{"compound": "amorphous 38Al2O3–27.3La2O3–24.8SiO2–9.9TiO2 (mol%)", "method": "ML-r2SCAN", "remark": "a learned potential made the glass", "formation energy per atom (ΔEf) [eV/atom]": -3.34}
{"compound": "amorphous 73.8SrO–23.6SiO2–2.6Al2O3 (mol%)", "method": "an ML model of a learned potential", "density [g/cm3]": 4.04}
{"compound": "junction between In0.375Al0.625P and In0.1875Al0.6875Ga0.125As, strained to AlAs (001)", "method": "ML-HSE06 + SOC", "remark": "this method failed a lab check", "valence band offset (In0.375Al0.625P relative to In0.1875Al0.6875Ga0.125As) [eV]": -0.48}
{"compound": "monoclinic Fe2GaGeMn2Pt2", "space_group": "P2/m", "method": "ML-r2SCAN", "incompressibility [GPa]": 152}